ML estimates for known or invented materials (not first-principles results):

We ran ML-r2SCAN on rhombohedral UCu₆O₆ (R3̄m, rhombohedral) and found that its isotropic average of the lattice thermal conductivity tensor at 300 K without isotopic disorder (phonon Boltzmann equation, r2SCAN meta-GGA) is 5 W/m·K.
When the (001) surface of MoTe2O7 (P21/c) is calculated with ML-r2SCAN, the ionization potential is 7.6 eV.
We ran ML-r2SCAN+rVV10 on the triclinic C₂₈H₂₈CoN₂O₁₂(11̄0) surface (P1̄, triclinic) and found that its surface energy σ is 0.2 J m-2.
We ran ML-r2SCAN+rVV10 with HSE06 band edges on gallium at the zinc position in orthorhombic ordered Hg₀.₅Zn₀.₅Se (Pmn2₁, orthorhombic) (remark: further charges may be stable) and found that its ε(+1/0) − Ev is 0.9 eV.
When orthorhombic Ru₂Bi₂Al₇TiLi₂ (Cmcm, orthorhombic) is calculated with ML-r2SCAN, the unscreened plasma frequency is 2.9 eV.
We ran an ML model of a dielectric-dependent hybrid + spin-orbit coupling on the PbZrO₃–NaSbO₃ heterointerface on K₀.₅Na₀.₅TaO₃(001) (remark: this method failed a lab check) and found that its conduction band offset ΔEc (positive if lower in PbZrO₃) is -1.7 eV.
When the (111) surface of CuFeO (P4/nmm) is calculated with an ML model of the study of adsorption in HSE06 (starting from r2SCAN's structures), the energy of adsorption of CO from the Heyd–Scuseria–Ernzerhof (HSE06) functional is -1.1 eV.
When orthorhombic MoZr₃N₆ (Cmc2₁, orthorhombic) is calculated with ML-r2SCAN, the mh is 1.5 m_0.
We ran ML-r2SCAN+rVV10 on Ti(0001)/monolayer SnO and found that its rigid work of separation is 1.7 J m-2.
When the interchange of one Ba atom and one Ag atom in triclinic UBa₂Ag₂O₂S₄ (P1̄, triclinic) (charge: 0) is calculated with ML-r2SCAN, the total energy change on exchanging the positions of two nearby atoms is 2.1 eV.
When cubic Bi₃Li₃Te₂O₁₂ (Ia3̄d, cubic) is calculated with ML-HSE06, the εs is 28.
When interstitial O in Y2Ta2CdCu2O11 (P21) is calculated with ML-HSE06 (remark: further charges may be stable), the ε(+1/0) − Ev is 0.7 eV.